formula & space group & case & functional & remark & result \\
\hline
ZnxCd1−xSe (x = 0.8125)/InxGa1−xP (x = 0.625) heterojunction, (001) orientation, at the in-plane lattice constant of GaAs & - & - & ML-HSE06+SOC & this method failed a lab check & valence band offset ΔE_v (positive if lower in the second layer) -0.36 eV \\
Sc5Ti15Nb3VFe2Pt6 & P-3m1 & - & ML-r²SCAN & - & plasma energy 2.07 eV \\
crystalline Hf3Al on an a-ZrO2 substrate, interfacial oxygen 2 nm⁻² & - & - & ML-r²SCAN & a learned potential made the glass; this method failed a lab check & metal gate effective work function 3.56 eV \\
Ca2RhO3Cl & P21/m & - & ML-r²SCAN+U & without LO-TO splitting & ω_max(Γ) 642 1/cm \\
CaMg(AsO4)F & C2/c & Ge_As defect & ML-HSE06 & further charges may be stable & (+/0) CTL above the VBM 0.71 eV \\
amorphous SiO2/HfO2 gate stack with 75% Li–25% B oxide dipole layer & - & - & ML-r²SCAN & a learned potential made the glass; this method failed a lab check; the HfO2 is largely crystalline & threshold voltage shift -0.806 V \\
c-BN(110)–YNi interface & - & - & ML-r²SCAN with HSE06 band edges & this method failed a lab check & n-type Schottky barrier 2.54 eV \\
MgIn2SnN4 & I-4 & - & ML-r²SCAN+rVV10 & - & estimated electronic band gap 0.71 eV \\
1L-phosphorene contacted by Co(0001) & - & - & ML-r²SCAN+rVV10 & - & energy per unit area to separate the interface into unrelaxed slabs 3.27 J/m² \\
a-Ge0.55S0.16Te0.15Si0.14 & - & - & ML-r²SCAN+rVV10 & a learned potential made the glass & formation energy per atom (E_form) 0.02 eV atom⁻¹ \\
BaYbDyCu4O8 & Cmmm & - & ML-r²SCAN & 4f levels left out & estimated electronic band gap 0.08 eV \\
MgCu3O3 & C2/m & - & ML-r²SCAN & - & ΔH_f -1.22 eV atom⁻¹ \\
GaN(0001)–SrVO3 interface & - & - & ML-r²SCAN with HSE06 band edges & this method failed a lab check & n-type Schottky barrier 0.23 eV \\
AlN(10-10)–YGa6 interface & - & - & ML-r²SCAN & - & areal energy density of the interface 1.55 J/m² \\
BiScO3/Ca0.5Pb0.5Hf0.75Ti0.25O3 heterojunction, (001) orientation, at the in-plane lattice constant of KTaO3 & - & - & an ML model of a dielectric-dependent hybrid+SOC & this method failed a lab check & conduction band offset ΔE_c (positive if lower in the first layer) 0.10 eV \\
Ac2CaRuO6 & Cm & - & ML-r²SCAN & - & electron effective mass 6.1 m_0 \\